ML-r2SCAN with hybrid band edges predicts that an Al₀.₆Y₀.₄O₁.₅/SiGe₃ gate stack (remark: a learned potential made the glass; this method failed a lab check) has a conduction band discontinuity ΔE_c (positive if higher in Al₀.₆Y₀.₄O₁.₅) of 2.48 eV.
ML-r2SCAN+rVV10 predicts that the Re(0001)–LaGaO₃(100) (orthorhombic perovskite type) interface (remark: this method failed a lab check) has a work of separation of 1.84 J/m^2.
ML-r2SCAN gives a-SiO₂/(La,B)O_x/a-HfO₂ (La:B = 75:25 in the interlayer) (remark: a learned potential made the glass; this method failed a lab check; the HfO2 is largely crystalline) a threshold voltage shift ΔV_th of -0.548 V.
ML-HSE06 predicts that VNbO₄F₂ (P2₁) has an ε_∞ of 4.12.
ML-r2SCAN gives the (310) surface plane of Ca₃ScAlSb₄ (calcium scandium aluminum antimonide) (P-43n) (from the bulk band edges) an ionization energy of 3.97 eV.
ML-r2SCAN+rVV10 predicts that SrLaInS₄ (strontium lanthanum indium sulfide) (P2₁) has a ΔH_f of -1.88 eV atom⁻¹.
ML-r2SCAN+rVV10 predicts that amorphous Fe71Mg13Al9B7 oxynitride with 16% N (remark: a learned potential made the glass) has a ΔE_f of -1.97 eV atom⁻¹.
ML-r2SCAN gives Sb and Sn on each other's sites in ORh6Sn3Sb (P-6m2) (charge: 0) an energy cost of swapping two nearby atoms of 0.03 eV.